A fitted model's guesses for real and hypothetical materials (not simulated directly)

According to ML-r2SCAN+rVV10 with HSE06 band edges, the P21/m hexaindium heptasulfide (001)/R-3m antimony telluride (0001) interface has a valence band step from Sb2Te3 to In6S7 of -0.32 eV. At the ML-r²SCAN level, glassy zinc boron oxide (B/(Zn+B) = 0.26) (remark: a learned potential made the glass) shows an ε(0) of 10.2. According to ML-r²SCAN, the interface between crystalline Ti3Hf and hafnium silicate (remark: a learned potential made the glass; this method failed a lab check) has a Φm,eff of 3.89 eV. According to ML-r²SCAN, La4AgAuC2 (P3, No. 143) has an average linear thermal expansion coefficient at 300 K of 10.6 ×10⁻⁶ K⁻¹. At the ML-HSE06 on a learned potential's paths level, Ta migration by the vacancy mechanism in InTaO4 (P63/mmc) (charge: 2, path: the easiest) shows an activation energy for migration of 2.62 eV. At the ML-r²SCAN level, Ga2O (gallium suboxide) (P-1, No. 2) shows a predicted VBM–CBM gap of 0.00 eV. At the ML-r²SCAN level, tantalum trialuminide in contact with AlGaAs2(001) shows an interface energy of 1.17 J/m2. At the ML-r2SCAN+U level, a (10-1)-oriented C3H5N9O3 surface (P21, No. 4) shows an ionization energy of 6.95 eV. At the ML-r2SCAN+rVV10 with HSE06 band edges level, Pb(001) on MgCO3(10−14) (calcite structure) shows an electron Schottky barrier of 2.44 eV. According to ML-r2SCAN+rVV10, glassy tantalum titanium lanthanum oxide (Ti/(Ta+Ti+La) = 0.34, La/(Ta+Ti+La) = 0.12) (remark: a learned potential made the glass) has an energy of formation of -3.22 eV per atom. At the ML-r²SCAN level, the (10-14) surface of BaHfSe2 (P63/mmc) shows an electron work function of 2.43 eV. According to ML-r2SCAN, quasi-harmonic to first order, HfSn3O8 (P2/m, No. 10) has an αV/3 at 300 K (r2SCAN) of 3.3 ×10⁻⁶ K⁻¹. According to ML-r2SCAN+rVV10, Pnma Ru2Si(100) on P63mc aluminum nitride (10-10) (remark: this method failed a lab check) has an ideal work of separation of 2.88 J/m2. According to ML-r2SCAN+rVV10, Pd3GeS2F6 (P-3m1) has a hole effective mass mp* of 4.4 mₑ. At the ML model of a dielectric-dependent hybrid + SOC level, the interface of CaTi0.75Hf0.25O3 with LaSc0.75Ga0.25O3 (substrate: SrTiO3(001)) (remark: this method failed a lab check) shows a valence band step from LaGa0.25Sc0.75O3 to CaHf0.25Ti0.75O3 of -0.12 eV. According to ML-r2SCAN+rVV10, Al13H11I2NO3S2 (P-1, No. 2) has a hole effective mass mp* of 3.5 mₑ.